Estimates, from a fitted model

# ML-estimated volume per atom [Å³]; ML-estimated bulk modulus [GPa]; ML-estimated shear modulus μ [GPa]; ML-estimated thermal conductivity [W/(m K)]; ML-estimated formation enthalpy [eV/at.]
K₂TeF₆ is 16.6 22.2 11.5 1.00 -2.59
Sr₂CuReO₂ (P2₁/m, no. 11) is 17.3 99 48.4 1.93 -1.73
Ba₅ZnB₆S₁₅ is 23 31.1 16.0 1.12 -1.34
Sr2BeSi2O7 is 12.8 115 57 2.68 -3.35
HoFe4Zn3O12 is 10.2 196 82 4.18 -1.94
Cs₃AsSe₃ is 39 13.3 6.5 0.52 -1.10
Rb2GeS4 is 29 16.3 8.5 0.90 -0.98
Li₂CaP₄O₁₂ is 11.8 59 34.2 1.89 -2.70
CoSb5H6BrN4O2 is 15.2 30.1 16.1 1.18 -0.38
O₅SSn₂ is 14.9 39.2 20.9 2.70 -1.63
Lu₃Ge₃Rh₂ is 18.8 121 62 10.9 -0.99
KCa₄Sb₃ (P4/mmm, no. 123) is 35 27.6 13.8 1.97 -0.98
Rb₅Nb₂As₄S₁₇ is 27 16.9 9.9 0.84 -0.82
Ce₀.₉La₀.₁O₁.₉₇ is 13.5 196 79 7.9 -3.79
H8C2AuBrN4O2 is 11.2 14.7 6.7 1.16 -0.34
DyP₃S₉ is 25 18.8 11.0 1.41 -0.69
CdH₁₀Pd₃SCl₂O₂ (Pna2₁, no. 33) is 12.6 26.7 10.8 1.24 -0.59
Ce4Ni7Sn8 is 20 89 38.3 15.1 -0.60
Na₂RbMn₃P₄O₁₄F is 12.6 73 36.6 1.66 -2.57
KFeP₂H₂O₆ (I-42d, no. 122) is 12.9 41.4 22.2 2.05 -1.95
GeNi2Co is 11.3 195 47.0 20.6 -0.24
Sm₂Cu₃Si₂ is 17.8 98 59 16.3 -0.60
NaFeC₃H₂O₇ is 11.7 38.7 17.6 2.08 -1.38
ZnSb₁.₉₅Ta₀.₀₅O₆ is 11.2 190 94 20.3 -1.72
GeSe₃ is 27 15.6 10.4 1.73 -0.23
Zr₃AlO is 17.2 138 76 17.1 -1.43
Na₂GaH₂F₈ is 11.4 33.1 15.0 1.92 -2.55
ScAl₂Ni is 15.9 106 67 36.5 -0.67
SbH₅C₇Br₆O is 18.6 8.7 4.34 1.50 -0.12
Ge0.03W0.97Se2 is 20 49.9 36.0 23.9 -0.62
Cs2HgGe9S9 is 26 20.9 11.6 0.65 -0.48
SrDyF6 (P42/m) is 13.6 71 31.9 2.99 -4.06